At the ML-HSE06 level, ZnSr2Cl6 (space group P2_1/c) shows an electronic permittivity of 2.92. At the ML-r²SCAN level, MnSiPdSe4 (space group I4/mcm) shows a predicted band gap of 0.05 eV. According to ML-r2SCAN+rVV10, amorphous Te-Sb-Hf (15 at.% Sb and 11 at.% Hf, balance Te) (remark: a learned potential made the glass) has a formation energy of -0.14 eV/atom. According to ML-r2SCAN+rVV10 with HSE06 band edges, a NdTe (100) (Fm-3m) contact on AlInP2 (001) (P-4m2) [zincblende (100)] (remark: this method failed a lab check; 4f levels left out) has an electron barrier of 0.83 eV.